Estimates from a network trained on simulations (not simulated directly).

Calculations on Si<sub>0.6</sub>Al<sub>0.34</sub>Ba<sub>0.06</sub>O<sub>1.77</sub> glass with ML-r2SCAN+rVV10 (remark: a learned potential made the glass) yield a formation energy of -3.1 eV/atom.
With an ML model of the study of a defect (r2SCAN+rVV10, against HSE06's band edges), we obtain for aluminum substituting for silicon in SiS<sub>2</sub> (space group P-3m1) (remark: further charges may be stable) a defect's formation energy in mid-gap, under the growth that favours it of 0.3 eV.